TiCd4In (Pmmm) by ML-r²SCAN => plasma frequency 3.92 eV
Zr5NiPb3 (P63/mcm, no. 193) by ML-r²SCAN => plasma frequency 2.82 eV
Ca3Mg7Cu2 (R-3m, no. 166) by ML-r²SCAN => plasma frequency 4.75 eV
FeZn12Si3 (P4/mmm, no. 123) by ML-r²SCAN => plasma frequency 5.67 eV
La3CoSi7 (Amm2, no. 38) by ML-r²SCAN => plasma frequency 2.56 eV
ordered PtSb0.5As0.5 (P-6m2, no. 187) by ML-r²SCAN => plasma frequency 6.39 eV
PdAgZr (C2/m, no. 12) by ML-r²SCAN => plasma frequency 3.96 eV
Zr4Co3Ru3Pt4 (P3m1) by ML-r²SCAN => plasma frequency 2.36 eV
Cu5In2Bi (I4/mmm, no. 139) by ML-r²SCAN => plasma frequency 6.47 eV
Ba6LaTe2I3 (C2/m, no. 12) by ML-r²SCAN+rVV10 => plasma frequency 2.00 eV
ScSi (Cmcm, no. 63) by ML-r²SCAN => plasma frequency 4.01 eV
BiSbAs (Cm) by ML-r²SCAN+rVV10 => plasma frequency 1.39 eV
CrPd2Cu2 (C2/m, no. 12) by ML-r²SCAN => plasma frequency 3.49 eV
ZrZn6Pt (I-42m, no. 121) by ML-r²SCAN => plasma frequency 3.78 eV
Sc4Cu (I4/mmm, no. 139) by ML-r²SCAN => plasma frequency 2.62 eV
Mn2Ge (P-62m, no. 189) by ML-r²SCAN => plasma frequency 3.49 eV
MgAg6In2 (Immm, no. 71) by ML-r²SCAN => plasma frequency 6.72 eV
Hf3CrC4 (R-3m, no. 166) by ML-r²SCAN => plasma frequency 2.37 eV
NbPd6Cu5 (Cmmm, no. 65) by ML-r²SCAN => plasma frequency 3.84 eV
InSbTe3 (R-3m, no. 166) by ML-r²SCAN+rVV10 => plasma frequency 1.33 eV
MnPt2Zn6 (C2/m, no. 12) by ML-r²SCAN => plasma frequency 4.95 eV
SrMg6Zn4Sn5Pd24 (P4/mmm, no. 123) by ML-r²SCAN => plasma frequency 4.10 eV
LaNi2Sb (Pmma, no. 51) by ML-r²SCAN => plasma frequency 3.22 eV
FeRh4AgIn2 (Pm, no. 6) by ML-r²SCAN => plasma frequency 3.87 eV
SrGe3In9 (C2/m, no. 12) by ML-r²SCAN => plasma frequency 4.92 eV
Pt2CuN2 (P4/mbm, no. 127) by ML-r²SCAN => plasma frequency 3.86 eV
Fe5Ge3 (Cmme, no. 67) by ML-r²SCAN => plasma frequency 2.64 eV
YbRh3C (Pm-3m, no. 221) by ML-r²SCAN => plasma frequency 2.63 eV
NbRuZn4 (F-43m) by ML-r²SCAN => plasma frequency 2.80 eV
Li3Gd15VIr2 (Cm, no. 8) by ML-r²SCAN => plasma frequency 1.36 eV
ScHfNSe (R3m, no. 160) by ML-r²SCAN => plasma frequency 1.92 eV
Sc3W2Re (Cmmm, no. 65) by ML-r²SCAN => plasma frequency 4.67 eV